Compound; Symmetry; Functional; Conduction spin splitting [meV]
cobalt tantalate (CoTa2O6); P321, trigonal; ML-r2SCAN with spin–orbit coupling; 9